Mg(0001) on a HfSi(111) (FeB type) substrate / ML-r2SCAN+rVV10 (remark: this method failed a lab check) / reversible work per unit area to separate the interface into two free surfaces 1.82 J m-2
Pb(001) on MgCO3(10−14) (calcite structure) / ML-r2SCAN+rVV10 (remark: this method failed a lab check) / reversible work per unit area to separate the interface into two free surfaces 0.28 J m-2
Na(110) on SiC(11−20) (4H structure) / ML-r2SCAN+rVV10 (remark: this method failed a lab check) / reversible work per unit area to separate the interface into two free surfaces 1.28 J m-2
Os(0001) on an YAlO<sub>3</sub>(001) (orthorhombic perovskite type) substrate / ML-r2SCAN+rVV10 (remark: this method failed a lab check) / reversible work per unit area to separate the interface into two free surfaces 1.71 J m-2
Pb(001) on a LiYF<sub>4</sub>(112) (scheelite type) substrate / ML-r2SCAN+rVV10 (remark: this method failed a lab check) / reversible work per unit area to separate the interface into two free surfaces 0.24 J m-2
Ta(110) on a V<sub>2</sub>C(111) (ζ-Fe2N type) substrate / ML-r2SCAN+rVV10 (remark: this method failed a lab check) / reversible work per unit area to separate the interface into two free surfaces 4.56 J m-2
Nb(110) on TaN-ended TaN(10−11) (tungsten carbide structure) / ML-r2SCAN+rVV10 (remark: this method failed a lab check) / reversible work per unit area to separate the interface into two free surfaces 4.02 J m-2
Al(111) on Ti-ended Ti2GaC(0001) (211 MAX structure) / ML-r2SCAN+rVV10 (remark: this method failed a lab check) / reversible work per unit area to separate the interface into two free surfaces 3.87 J m-2
Zn(0001) on a WSi<sub>2</sub>(001) (molybdenum disilicide type) substrate / ML-r2SCAN+rVV10 (remark: this method failed a lab check) / reversible work per unit area to separate the interface into two free surfaces 1.85 J m-2
W(110) on an YAlO<sub>3</sub>(010) (orthorhombic perovskite type) substrate / ML-r2SCAN+rVV10 (remark: this method failed a lab check) / reversible work per unit area to separate the interface into two free surfaces 2.57 J m-2
Pt3Sn(111) on Ru-ended RuSi(111) (caesium chloride structure) / ML-r2SCAN+rVV10 (remark: this method failed a lab check) / reversible work per unit area to separate the interface into two free surfaces 3.23 J m-2
Ni(001) on a La<sub>2</sub>SiO<sub>5</sub>(100) (X1 oxyorthosilicate type) substrate / ML-r2SCAN+rVV10 (remark: this method failed a lab check) / reversible work per unit area to separate the interface into two free surfaces 1.38 J m-2